Estimated by a model fitted to DFT

ML-r2SCAN+rVV10 predicts that VIr3(110) on top of Ti2AlC(0001) has an interface separation energy of 6 J/m^2.
ML-r2SCAN+rVV10 gives molybdenum diboride (10-14) on top of titanium diselenide (0001) an interface separation energy of 0.9 J/m^2.
ML-r2SCAN+rVV10 predicts that Fm-3m Pt(110) on P-6m2 TaN(10-11) has an interface separation energy of 5.3 J/m^2.
ML-r2SCAN+rVV10 gives indium(001) on top of dimolybdenum nitride (001) an interface separation energy of 2.2 J/m^2.
ML-r2SCAN+rVV10 predicts that dititanium oxide (01-11) on top of SrPd5(10-10) has an interface separation energy of 4.1 J/m^2.
ML-r2SCAN+rVV10 predicts that AuSn(10-11) on top of indium(001) has an interface separation energy of 1.4 J/m^2.
ML-r2SCAN+rVV10 gives P6/mmm YB2(10-11) on Immm V3B4(001) an interface separation energy of 3.8 J/m^2.
ML-r2SCAN+rVV10 gives calcium oxide (100) on top of boron suboxide (01-12) an interface separation energy of 1.1 J/m^2.
ML-r2SCAN+rVV10 predicts that Fm-3m LaSe(100) on P4/nmm PaAs2(001) has an interface separation energy of 1.2 J/m^2.
ML-r2SCAN+rVV10 gives Pm-3m TmMg(100) on Fm-3m SrS(100) (remark: this method failed a lab check: work of separation) an interface separation energy of 0.9 J/m^2.
ML-r2SCAN+rVV10 predicts that triiron aluminide (100) on top of tungsten ditelluride (001) has an interface separation energy of 1.2 J/m^2.
ML-r2SCAN+rVV10 predicts that dysprosium dihydride (110) on top of rhodium(III) oxide (010) (remark: this method failed a lab check: work of separation) has an interface separation energy of 4 J/m^2.
ML-r2SCAN+rVV10 predicts that rhenium(10-11) on top of LaGa2(10-12) has an interface separation energy of 3.4 J/m^2.
ML-r2SCAN+rVV10 gives P63/mmc Ta4AlC3(0001) on Fd-3m YPt2(100) an interface separation energy of 4.1 J/m^2.
ML-r2SCAN+rVV10 predicts that YZn(100) on top of silver copper sulfide (010) (remark: this method failed a lab check: work of separation) has an interface separation energy of 3.1 J/m^2.
ML-r2SCAN+rVV10 predicts that Fm-3m Co2MnAl(111) on P63/mmc NiSb(0001) has an interface separation energy of 4.8 J/m^2.